The following values are all machine-learning estimates of the named functional's results, rather than calculations or measurements. Some random noise has been added.

Within estimated hybrid DFT (HSE06), the binding energy (> 0 is attractive) for neutral pair from neutral constituents for H_Ge-Ta_Ge in zinc-blende Si0.5Ge0.5 (ordered alloy) comes to about 2.7 eV.
Checked the estimated hybrid DFT (HSE06) binding energy for neutral defects (positive if bound) for a bromine–vacancy defect pair (Br_O–V_Sn) in α-SnO and got 2.0 eV.
The pairing energy (neutral pair from neutral constituents, isolated defects minus complex) for Cr on Cd's site next to Si on Cd's site in zinc-blende CdTe (F-43m), according to estimated hybrid DFT (HSE06), is about 0.5 eV.
Based on estimated hybrid DFT (HSE06), the binding energy (isolated defects minus complex) for neutral pair from neutral constituents for the Li_Zr-Ni_Si associate in zircon-type ZrSiO4 is estimated at about 1.3 eV.
The estimated DFT (r2SCAN) number for the bulk-to-interface transfer energy (dopant energy at the best interface site minus that in the semiconductor) of the Ni$_2$Ge/Ge (110) interface with the Sb-on-Ge substitution (remark: an idealized interface) is -1.1 eV.
Result for the Bi-on-Si substitution at the plane of contact between Y and SiGe (100) (remark: an idealized interface), estimated DFT (r2SCAN) level, segregation energy (best interface site versus semiconductor bulk, negative values favour pile-up): about -0.9 eV.
In the estimated DFT (r2SCAN) description of interstitial Ti at the SiGe (100) face beneath a layer of a-HfO$_{1.22}$N$_{0.52}$ (remark: an idealized interface; a learned potential made the glass), the interface segregation energy (referenced to the dopant inside the semiconductor, negative if the best interface site attracts it) is -2.6 eV.
Result for TaSi$_2$ (0001) covered first with S at an areal density of 12.7 nm^-2 and then with Al$_3$Sc (111) (remark: not checked against measurements), estimated DFT (r2SCAN) level, work of adhesion (energy per area to part the interface into relaxed surfaces, leaving the impurity where the energy is lower): 1.6 J/m2.
For Cr substituting for Si next to Fe substituting for Ge in zincblende Si₀.₅Ge₀.₅ (ordered alloy), estimated hybrid DFT (HSE06) gives the pair binding energy (positive = bound) for neutral pair from neutral constituents as 2.07 eV.
Estimated DFT (r2SCAN) puts the relaxed separation energy per unit area for a layer of Rh (111) on a substrate of PtSi (011) with B at 1.9 atoms per nm² sandwiched between them (remark: not checked against measurements) at about 3.02 J/m2.
For reference, the estimated hybrid DFT (HSE06) complex binding energy for neutral defects (positive = bound) for a W dopant on a Zn site adjacent to Ni at an interstitial site in zinc-blende ZnSe (#216) is about 1.3 eV.
In the estimated hybrid DFT (HSE06) description of C on O's site next to Cu on Zn's site in wurtzite ZnO (P63mc), the binding energy of the complex for neutral pair from neutral constituents (isolated defects minus complex) is 1.1 eV.
The estimated hybrid DFT (HSE06) functional places the complex binding energy (isolated defects minus complex) for neutral pair from neutral constituents for Ni on Ge's site next to Sr on Si's site in zinc-blende SiGe (F-43m, an ordered alloy) at 1.8 eV.
Question: For substitutional S on the N site neighboring an O interstitial in BN (F-43m), what is the complex binding energy for neutral defects (positive if bound) in estimated hybrid DFT (HSE06)? Answer: 3.9 eV.
The estimated hybrid DFT (HSE06) value of the incremental interstitial binding energy for the Al interstitial added to a single PV defect in silicon-I (remark: all defects neutral) is 6.0 eV.
Within estimated DFT (r2SCAN), the segregation energy (energy change on moving the dopant from inside the semiconductor to its most stable interface site) for F at an interstitial site at the Zr$_2$Si (relaxed from COD 2310931)/Si (111) interface (remark: an idealized interface) comes to -2.2 eV.
